Machine-learning estimates, not calculations

- monoclinic HfO₂ (P2₁/c, No. 14), Ni–S complex (Ni_Hf–S_O): ML-estimated DFT-HSE06 (remark: shallow levels aren't counted) transition level above valence band (+4/+2) 1.4 eV
- wurtzite GaN (P63mc), S on N's site next to interstitial O: surrogate DFT-HSE06 binding energy (positive if they attract) (S_N(+1) + O_i(0) → S_N–O_i(+1)) -0.02 eV
- wurtzite ZnO (P63mc), Ag on Zn's site next to interstitial K: estimated DFT-HSE06 binding energy (positive if they attract) (between neutral defects) 2.21 eV
- ordered Hf₀.₅Zr₀.₅O₂ (Pc, No. 7), Nᵢ diffusion, ordered ferroelectric, q=-1: ML-predicted DFT-HSE06 migration barrier 1.2 eV
- bixbyite In₂O₃ (Ia3̄, No. 206), Ge–La complex (Ge_In–La_In): surrogate DFT-HSE06 binding energy (positive if they attract) (Ge_In(+1) + La_In(0) → Ge_In–La_In(+1)) 0.2 eV
- rhombohedral LaAlO3 (R-3c), Y on La's site next to interstitial Cu: estimated DFT-HSE06 (remark: shallow levels aren't counted) transition level above valence band (+1/-1) 4.96 eV
- 4H-SiC (P63mc), Mg on Si's site next to interstitial Cu: surrogate DFT-HSE06 (remark: shallow levels aren't counted) transition level above valence band (0/-1) 0.77 eV
- alpha-Al₂O₃, Sn–H complex (Sn_Al–Hᵢ): ML-estimated DFT-HSE06 binding energy (positive if they attract) (Sn_Al(+1) + H_i(-1) → Sn_Al–H_i(0)) 1.74 eV
- quartz-type GeO₂, Mo–Ni complex (Mo_Ge–Ni_Ge): ML-predicted DFT-HSE06 binding energy (positive if they attract) (Fermi level at the host's own trapped hole's level) -0.02 eV
- diamond cubic Si (Fd3̄m, No. 227), Cu–H complex (Cuᵢ–Hᵢ): surrogate DFT-HSE06 binding energy (positive if they attract) (Cu_i(+1) + H_i(-1) → Cu_i–H_i(0)) 1.29 eV
- β-Si₃N₄ (P6₃/m, No. 176), Ge–P complex (Ge_Si–P_N): ML-estimated DFT-HSE06 binding energy (positive if they attract) (Ge_Si(0) + P_N(0) → Ge_Si–P_N(0)) 0.3 eV
- CuAu-I ordered In₀.₅Ga₀.₅As (P4̄m2, No. 115), Sc–Sn complex (Sc_Ga–Sn_In), alloy in an ordered configuration: ML-DFT-HSE06 binding energy (positive if they attract) (Sc_Ga(0) + Sn_In(+1) → Sc_Ga–Sn_In(+1)) 0 eV
- ZrSiO4 (I41/amd), Cl on O's site next to interstitial Na: estimated DFT-HSE06 (remark: shallow levels aren't counted) transition level below conduction band (+2/0) 1.33 eV
- ZnSe (F-43m), Mn migration by the interstitial mechanism, zinc-blende, charge +2: ML-estimated DFT-HSE06 migration barrier 0.65 eV
- baddeleyite (ZrO₂), Mg–Cl complex (Mg_Zr–Clᵢ): ML-DFT-HSE06 (remark: shallow levels aren't counted) transition level above valence band (-1/-2) 2.93 eV
- MgO (Fm-3m), interstitial H next to interstitial Li: ML-estimated DFT-HSE06 (remark: shallow levels aren't counted) transition level above valence band (+2/0) 4.29 eV
- beta-Ga₂O₃, Fe–Si complex (Fe_Ga–Si_O): ML-DFT-HSE06 (remark: shallow levels aren't counted) transition level above valence band (0/-1) 3.37 eV
- w-AlN, Be–Cl complex (Be_Al–Cl_N): estimated DFT-HSE06 binding energy (positive if they attract) (between neutral defects) 5.47 eV
- Ge (Fd3̄m, No. 227), Snᵢ diffusion, diamond-cubic, q=+1: ML-predicted DFT-r2SCAN migration barrier 1.05 eV
- cubic InP (F4̄3m, No. 216), As–Li complex (As_In–Liᵢ): estimated DFT-HSE06 binding energy (positive if they attract) (As_In(+2) + Li_i(+1) → As_In–Li_i(+3)) -0.63 eV
- lanthanum oxide (La₂O₃) (P3̄m1, No. 164), Siᵢ diffusion, hexagonal, q=+2: estimated DFT-HSE06 migration barrier 1.42 eV
- zircon-type HfSiO₄, I–vacancy complex (I_O–V_Hf): estimated DFT-HSE06 (remark: shallow levels aren't counted) transition level above valence band (-1/-3) 2.78 eV
- alpha-quartz SiO₂ (P3₂21, No. 154), H at an interstitial site next to vanadium at an interstitial site: ML-DFT-HSE06 (remark: shallow levels aren't counted) transition level above valence band (+3/+1) 2.22 eV